# Surrogate-model predictions for materials that may not exist

ML-r²SCAN run on Be₃Sb deposited on Al₂O₃ (remark: a learned potential made the glass) finished: work of separation W_sep without relaxation = 1.81 J m-2
an ML model of the study of adsorption in HSE06+D4 (starting from r2SCAN's structures) run on MgB4 (Pnma), (210) surface finished: ΔE_C* (HSE06+D4) = 2.73 eV
ML-r²SCAN run on Ta₂Co–Ge (111) interface finished: areal energy density of the interface = 0.67 J m-2
ML-r²SCAN run on Ga₂Fe₃Cu₃ (No. 115) finished: estimated band-gap energy = 0.00 eV